Machine-learning estimates, not calculations

## scheelite-type barium tungstate (001)–bismuth(0001) interface
ML-predicted r2SCAN+rVV10 results
remark: this method failed a lab check: a work of adhesion's change between two substrates
work of separation (WoS): 0.27 J/m2

## ScRh3(100) (Pm-3m) deposited on germanium(100) (Fd-3m)
ML-predicted r2SCAN+rVV10 results
remark: this method failed a lab check: work of separation
work of interfacial separation: 4.43 J/m2

## V-terminated cubic perovskite-type SrVO3(001)–copper(111) interface
ML-predicted r2SCAN+rVV10 results
remark: this method has passed no lab check, and failed one on pairs that react
work of separation (WoS): 1.31 J/m2

## ThIr5(0001) (P6/mmm) deposited on NbIr3(111) (Pm-3m)
ML-predicted r2SCAN+rVV10 results
work of interfacial separation: 5.77 J/m2

## cadmium(10-11) (P63/mmc) deposited on platinum(110) (Fm-3m)
ML-predicted r2SCAN+rVV10 results
work of interfacial separation: 3.71 J/m2

## Fm-3m Co2MnSi(211) on Pnma GeS(100)
ML-predicted r2SCAN+rVV10 results
remark: this method failed a lab check: work of separation
work of interfacial separation: 1.46 J/m2

## iridium oxide (110) (P42/mnm) deposited on copper(II) sulfide (0001) (P63/mmc)
ML-predicted r2SCAN+rVV10 results
work of interfacial separation: 1.49 J/m2

## palladium(100) (Fm-3m) deposited on TiW(100) (Fd-3m) [bcc (100)]
ML-predicted r2SCAN+rVV10 results
work of interfacial separation: 5.22 J/m2